Surrogate-model predictions for possibly hypothetical materials.

Q: What does ML-r2SCAN with HSE06 band edges give for C49-TiSi2 on ZnO(0001) (remark: this method failed a lab check)?
A: The barrier height ΦBn is -0.8 eV.

Q: What does ML-HSE06 give for Ni replacing In in AgCd₂InS₄ (silver cadmium indium sulfide) (I-42m) (remark: further charges may be stable)?
A: The (+1/0) thermodynamic transition level above the valence band edge is 0.0 eV.

Q: What does ML-r2SCAN+rVV10 with HSE06 band edges give for Fm-3m YSe(100) on I4/mmm Th2As2Te(102) (remark: this method failed a lab check)?
A: The barrier height ΦBn is -0.1 eV.

Q: What does ML-PBEsol give for the (112) surface of LiHf2Zn4Ga (P4/mmm)?
A: The work function is 4.2 eV.

Task: estimate the ML-r2SCAN+U result for monoclinic Nb₂TiO₇.
Answer: elastic shear modulus 65 GPa

Task: estimate the ML-r²SCAN result for InTi₂N₃ (indium titanium nitride) (P-3m1).
Answer: plasma frequency 3.5 eV

Task: estimate the ML-r2SCAN with HSE06 band edges result for NbIr3 on InAs(110) (remark: this method failed a lab check).
Answer: barrier height ΦBn -0.4 eV

Q: What does ML-r²SCAN give for HfSiO₄ with an AuRu overlayer, with 4.5 O/nm² at the interface (remark: a learned potential made the glass; this method failed a lab check)?
A: The effective work function (EWF) is 5.8 eV.

Task: estimate the ML-r²SCAN result for a (101) slab of K₂CdTiO₄ (potassium cadmium titanium oxide) (I-42m).
Answer: γ_surf 0.6 J/m^2

Q: What does ML-r2SCAN with hybrid band edges give for amorphous Ga1O1.09N0.27 on 4H-SiC (remark: a learned potential made the glass; this method failed a lab check)?
A: The electron tunneling barrier is -1.2 eV.

Q: What does ML-r2SCAN with HSE06's shift give for a-Ge-Sb-Zr-Se (22 at.% Sb, 22 at.% Zr and 6 at.% Se, balance Ge) (remark: a learned potential made the glass; this method failed a lab check)?
A: The estimated Tauc gap is 1.1 eV.

Q: What does an ML model of a dielectric-dependent hybrid with spin–orbit coupling give for SrHf0.75Ti0.25O3/Ba0.5Pb0.5ZrO3 on BaZrO3(001) (remark: this method failed a lab check)?
A: The conduction band offset (second layer relative to the first layer) is 0.4 eV.